Properties predicted by machine learning for known or invented materials (not first-principles results).

Calculations on the (001) surface of LaCu11Ga [C2/m] with ML-RPBE yield a hydrogen adsorption energy calculated with the RPBE functional of -0.26 eV.
With ML-r2SCAN, we obtain for La10TiCuGe4Te6 [I4mm] a plasma frequency of 1.41 eV.
With ML-r2SCAN+rVV10, we obtain for Ba4In8Sn4AsP15 [Cm] a B0 of 53 GPa.
With ML-PBEsol, we obtain for a Ta4IrCd(110) slab [P4/mmm] a surface formation energy of 2.31 J/m².
Calculations on a-SiO2/(Ta,Nd)Ox/a-HfO2 (Ta:Nd = 75:25 in the interlayer) with ML-r2SCAN (remark: a learned potential made the glass; this method failed a lab check; the HfO2 is largely crystalline) yield a Vth shift of -0.223 V.
Calculations on Cs4SbH [C2/c] with ML-HSE06 yield an estimated electronic band gap of 1.28 eV.
Calculations on a HfTiC4N8(001) slab [P21/c] with ML-r2SCAN yield a valence band maximum below the vacuum level of 6.83 eV.
Calculations on the LaGaO3/SrZr0.75Ti0.25O3 heterojunction on LaScO3(001) with an ML model of a dielectric-dependent hybrid + spin-orbit coupling (remark: this method failed a lab check) yield an Ev(LaGaO3) - Ev(SrZr0.75Ti0.25O3) of 0.30 eV.
With ML-r2SCAN, we obtain for a Sr2HfTiO6(110) slab [Fm-3m] (from the bulk band edges) a valence band maximum below the vacuum level of 6.51 eV.
With an ML model of the study of a defect (r2SCAN, against HSE06's band edges), we obtain for Cu in an interstitial position in Eu12GeO20 [I23] (remark: further charges may be stable) an E_form (mid-gap Fermi level, growth conditions favoring the defect) of 1.61 eV.
Calculations on melt-quenched amorphous Te0.85Ge0.09Ga0.06 with ML-r2SCAN (remark: a learned potential made the glass) yield a low-frequency dielectric constant of 31.8.
With ML-r2SCAN+rVV10 with HSE06 band edges, we obtain for baddeleyite-structured HfO2(−111) with a Cu3Au(111) overlayer a Schottky barrier to the conduction band of 2.10 eV.
With ML-r2SCAN, we obtain for Mn3CoB4 [Pm] a formation enthalpy of -0.40 eV/atom.
With ML-r2SCAN, we obtain for CsBr2F11 [I4/mcm] a mh of 12.4 m0.
Calculations on a single nitrogen impurity atom in fcc Ag with ML-r2SCAN yield a heat of solution ΔH_sol from the pure element of 2.74 eV.
With ML-r2SCAN+rVV10 with HSE06 band edges, we obtain for Sn vacancy in Ag2SnTe2S [Cmc21] (in the growth that favours it most) (remark: further charges may be stable) a formation energy for EF in the middle of the band gap of 1.09 eV.
With ML-r2SCAN, we obtain for BaLa4C2N4O5 [P-1] a mh of 3.7 m0.
Calculations on Tl2SrS2 [P-3m1] with ML-HSE06 with spin-orbit coupling yield an estimated electronic band gap of 1.69 eV.
Calculations on SrP2 [R3m] with ML-r2SCAN+rVV10 yield a shear modulus of 23.6 GPa.
Calculations on hexagonal Cr2AlC(0001)/cubic CaO(100) with ML-r2SCAN+rVV10 with HSE06 band edges (remark: this method failed a lab check) yield a Schottky barrier to the conduction band of 1.71 eV.
With ML-GW (G0W0 from r2SCAN), we obtain for RbKZn2P2 [Cmcm] an estimated electronic band gap of 1.98 eV.
With ML-r2SCAN, we obtain for cubic RuSe2 an electron band mass of 0.262 m0.
With ML-r2SCAN with HSE06 band edges, we obtain for Nb substituting for Zr in ZnZrN2 [P3m1] (remark: further charges may be stable) a charge-state transition level (0/+) referenced to the VBM of 2.34 eV.
With ML-r2SCAN, we obtain for Lu2W2O9 [Cmc21] a formation enthalpy of -2.94 eV/atom.